A fitted model's guesses for real and hypothetical materials:

We ran ML-DFT-r2SCAN on B₆As [R-3m, No. 166] and found that its α_h is 0.062.